Machine-learning estimates

When Ce1 O1 Sb1 Se2 in P4/nmm is calculated with ML-r²SCAN+rVV10, the Drude plasma energy ħΩ_p is 3.2 eV.

We ran ML-DFT-r2SCAN on Nb1 Sc6 Sn2 Tb3 Zn6 in P4<sub>2</sub>mc and found that its Drude plasma energy ħΩ_p is 2.2 eV.

When Cr1 Fe4 Pt1 in F-43m is calculated with ML-DFT-r2SCAN, the Drude plasma energy ħΩ_p is 3.9 eV.

When Au1 La4 Ru1 in C2/c is calculated with ML-DFT-r2SCAN, the Drude plasma energy ħΩ_p is 2.2 eV.

We ran ML-DFT-r2SCAN on Ga1 Mg1 Pt4 Sc2 in P4/mmm and found that its Drude plasma energy ħΩ_p is 6.2 eV.

We ran ML-DFT-r2SCAN on Ru2 Si1 Sr2 in Immm and found that its Drude plasma energy ħΩ_p is 4.0 eV.

When Cu4 Hf6 Ti1 Zr1 in Pm-3 is calculated with ML-DFT-r2SCAN, the Drude plasma energy ħΩ_p is 2.5 eV.

We ran ML-r²SCAN, from the Fermi surface on Hf1 Pt1 Zn1 in Cmmm and found that its average plasma frequency is 4.4 eV.

We ran ML-DFT-r2SCAN on Ca2 Ga1 Si1 in P4/mmm and found that its Drude plasma energy ħΩ_p is 5.4 eV.

When Ir8 Mn1 in I4/mmm is calculated with ML-DFT-r2SCAN, the Drude plasma energy ħΩ_p is 5.6 eV.

When LaAu4Ge2 in Cmmm is calculated with ML-DFT-r2SCAN, the Drude plasma energy ħΩ_p is 5.5 eV.

When Pt1 Zr4 in I4/mmm is calculated with ML-DFT-r2SCAN, the Drude plasma energy ħΩ_p is 4.2 eV.